Output of a DFT surrogate for possibly hypothetical materials.

According to ML-r2SCAN+rVV10, ML SnS on a TiN(110) electrode has a unrelaxed work of separation of 3.3 J/m².
At the ML-r2SCAN+rVV10 level, ML BiOI on a Ti(0001) electrode shows a unrelaxed work of separation of 1.2 J/m².
At the ML-r2SCAN+rVV10 level, monolayer SnO on CoSi2(111) shows a unrelaxed work of separation of 1.2 J/m².
According to ML-r2SCAN+rVV10, ML HfSe2 on an Al(110) electrode has a unrelaxed work of separation of 0.6 J/m².
At the ML-r2SCAN+rVV10 level, ML MoTe2 on a VTe2 electrode shows a unrelaxed work of separation of 0.3 J/m².
At the ML-r2SCAN+rVV10 level, ML PtSe2 on a NiTe2 electrode shows a unrelaxed work of separation of 0.3 J/m².
At the ML-r2SCAN+rVV10 level, ML PbI2 on a TaSe2 electrode shows a unrelaxed work of separation of 0.2 J/m².
According to ML-r2SCAN+rVV10, ML ZrNCl on a NiSi2(111) electrode has a unrelaxed work of separation of 0.3 J/m².
According to ML-r2SCAN+rVV10, ML SnO on a ZrSiTe electrode has a unrelaxed work of separation of 0.4 J/m².
According to ML-r2SCAN+rVV10, ML TiS3 on a Hf(0001) electrode has a unrelaxed work of separation of 6.5 J/m².
According to ML-r2SCAN+rVV10, ML HfS2 on a TiC(100) electrode has a unrelaxed work of separation of 0.5 J/m².
At the ML-r2SCAN+rVV10 level, ML MoS2 on a PtTe electrode shows a unrelaxed work of separation of 0.3 J/m².
According to ML-r2SCAN+rVV10, ML GaSe on a NiTe2 electrode has a unrelaxed work of separation of 0.3 J/m².
According to ML-r2SCAN+rVV10, monolayer antimonene on Pd(110) has a unrelaxed work of separation of 3.1 J/m².
According to ML-r2SCAN+rVV10, ML HfS2 on a NiSi2(110) electrode has a unrelaxed work of separation of 0.4 J/m².
At the ML-r2SCAN+rVV10 level, ML PdS2 on an Y(10-10) electrode shows a unrelaxed work of separation of 6.5 J/m².